Estimates from a network trained on simulations for possibly hypothetical materials:

Crystal; Space group; Theory; me* [m₀]
Hf₃Ge₃OsRuS₈O₈; Immm; ML-HSE06 hybrid DFT; 1.02